Machine-learning estimates, not calculations

Formula	Theory	Remark	Work of separation [J/m²]
Nb (100)/RbCaF3 (110)	ML-r2SCAN+rVV10	this method failed a lab check: work of separation	0.9